Machine-learning estimates for known or invented materials

We ran ML-DFT (r2SCAN) on PdLaIn2 (P4/mmm) and found that its bulk over shear modulus is 2.48.

When PtAc2PbO5 (#127) is calculated with ML-DFT (r2SCAN), the strongest infrared line's intensity is 1642 km/mol.

We ran ML-r²SCAN+rVV10 on LuPtN (F-43m) and found that its resistivity times mean free path is 28.9 ×10⁻¹⁶ Ω m².

We ran ML-DFT (r2SCAN) on InGa2Y (#119) and found that its reflectance (450 nm) is 66.6 %.

We ran ML-DFT (r2SCAN) on Ta4Si3Sn2 (C2/m) and found that its mean interband ε2 from 800 to 2500 nm is 35.7.

When SrP4O11 (R3) is calculated with ML-DFT (r2SCAN), the elastic constant (C44) is 20.3 GPa.

When AlMo2TiC2 MAX phase is calculated with ML-DFT (r2SCAN), the universal anisotropy index is 0.082.

When WTa2Y3C6 (#12) is calculated with ML-DFT (r2SCAN), the predicted band gap with spin-orbit coupling is 0.00 eV.

When amorphous Ga2O3-Lu2O3-Al2O3 (29 mol% Lu2O3 and 27 mol% Al2O3, balance Ga2O3) is calculated with ML-r²SCAN+rVV10 (remark: a learned potential made the glass), the mean bond length is 1.994 Å.

When V_Ti^{0} in TiZrSb (#216) (at the Ti-rich extreme) is calculated with ML-DFT (r2SCAN), the unrelaxed formation energy is 1.06 eV.

When a neutral Ga vacancy in Ga3Ir10 (P63/mmc) (Ga-rich) is calculated with ML-DFT (r2SCAN), the change of net moment is 0.01 μB.

We ran ML-r²SCAN+U on NiTi(PO4)2 (R3) and found that its volume is 11.7 Å³/atom.